Estimated by a model fitted to DFT

| Formula | Symmetry | Case | Functional | Remark | Result |
|---|---|---|---|---|---|
| HfO2 | Pca21 | Te on O's site next to interstitial O | ML-HSE06 | - | binding energy (energy cost of separating the pair) for Fermi level at the host's own trapped hole's level 0.34 eV |
| zinc-blende SiC | - | vacancy-Mn pair (V_C–Mn_i) | ML-estimated HSE06 | shallow levels aren't counted | (1+/0) level's depth below the conduction band minimum 0.35 eV |